Properties predicted by machine learning (not first-principles results):

ML-r²SCAN with HSE06 band edges predicts that a NbN/Si (111) Schottky junction, with segregated P (remark: this method failed a lab check) has an electron barrier of 0.41 eV.